Machine-learning estimates, not calculations

estimated HSE06 predicts that a nitrogen interstitial beside a hydrogen atom at an interstitial site in α-quartz SiO2 [P3221] (remark: shallow levels aren't counted) has a ε(+2/+1) above the valence band maximum of 0.59 eV.
ML-estimated HSE06 gives the V_Zr-Ni_i pair in monoclinic ZrO2 [P21/c] (remark: shallow levels aren't counted) a -3/-4 level, VBM-referenced of 4.39 eV.
estimated HSE06 gives a Ba_Al substitution paired with Sc replacing an Al atom in alpha-Al2O3 (remark: shallow levels aren't counted) a 0/-1 charge-state transition energy above the VBM of 1.68 eV.
ML-HSE06 gives the Al-on-Ga substitution adjacent to the O_In substitutional defect in InGaZnO4 [P2/m] (an ordered alloy) (remark: shallow levels aren't counted) a transition level above valence band (0/-1) of 2.27 eV.